Calculated results with some random noise added

formula  symmetry  case  theory  remark  result
α-quartz silicon(IV) oxide  -  C_Si–Na_i pair  approximate HSE06  C_Si–Na_i can rearrange into a lower defect  E_bind for Fermi energy at mid-gap (energy cost of separating the pair) 0.18 eV
C  Fd-3m  P on C's site next to P on C's site  approximate HSE06  P_C–P_C(0) has rearranged away from the named sites; the host may rearrange around P_C–P_C(0)  (+2/0) defect level above the top of the valence band 2.46 eV
θ-aluminum(III) oxide  No. 12  Ar diffusing interstitially, q=0  approximate r²SCAN  -  migration energy along [0 1 0] 0.65 eV
4H-carborundum  -  Ti_Si–O_i pair  approximate HSE06  -  (0/-2) defect level above the top of the valence band 2.7 eV
Ir  Fm-3m  B migration by the interstitial mechanism, fcc  approximate r²SCAN  -  E_mig for 3D diffusion 2.58 eV
bixbyite yttrium sesquioxide  -  F_O–Si_Y pair  approximate HSE06  -  E_bind for F_O× + Si_Y′ → (F_O-Si_Y)′ (energy cost of separating the pair) 1.11 eV
rutile germanium(IV) oxide  -  V_O–H_i pair  approximate HSE06  the atom fills the vacancy  E_bind for V_O× + H_i• → (V_O-H_i)• (energy cost of separating the pair) 1.09 eV
hexagonal boron nitride  No. 194  C–vacancy pair moving on the N sublattice, q=0  approximate r²SCAN  -  E_mig for 3D diffusion 5.91 eV
wurtzite aluminium nitride  No. 186  Y_Al–H_i pair  approximate HSE06  -  E_bind for Y_Al× + H_i′ → (Y_Al-H_i)′ (energy cost of separating the pair) 0.58 eV
beta-Ga2O3  C2/m  Ca on Ga's site next to N on O's site  approximate HSE06  Ca_Ga–N_O(+1) has rearranged away from the named sites; the host may rearrange around Ca_Ga–N_O(+1)  (+1/-1) defect level above the top of the valence band 2 eV
zinc-blende ZnTe  No. 216  Sn–vacancy pair moving on the Zn sublattice, q=0  approximate HSE06  -  E_mig for 3D diffusion 1.44 eV
rock-salt titanium(IV) carbide  No. 225  Sn–vacancy pair moving on the Ti sublattice  approximate r²SCAN  The search reached its limit of time before it had tried every likely hop, so a lower path is likelier than usual; In r2SCAN the search met a form with two or more host atoms on other elements' sites, 4.6 eV under the path's top; The C atoms round a vacancy of Ti can bond to each other in many ways, of which a search meets only some  E_mig for 3D diffusion 5.83 eV
monoclinic zirconium(IV) oxide  No. 14  Cl_O–Sr_Zr pair  approximate HSE06  Cl_O–Sr_Zr(+1) has rearranged away from the named sites; the host may rearrange around Cl_O–Sr_Zr(+1)  (+1/-1) defect level below the bottom of the conduction band 3.88 eV
diamond-cubic germanium  No. 227  P_Ge–H_i pair  approximate HSE06  -  E_bind for P_Ge• + H_i′ → (P_Ge-H_i)× (energy cost of separating the pair) 0.93 eV
cubic gallium monoarsenide  -  Sn_Ga–V_Ga pair  approximate HSE06  Sn_Ga–v_Ga can rearrange into a lower defect  (-1/-2) defect level above the top of the valence band 0.68 eV
hexagonal lanthanum sesquioxide  -  Ge_La–O_i pair  approximate HSE06  -  E_bind for Ge_La• + O_i• → (Ge_La-O_i)•• (energy cost of separating the pair) 0.45 eV